Machine-learning estimates, not calculations

Re diffusing interstitially in tetragonal ZrO₂ (+3 charge state) was studied in ML-predicted HSE06 hybrid DFT, where its migration barrier equals 2.11 eV.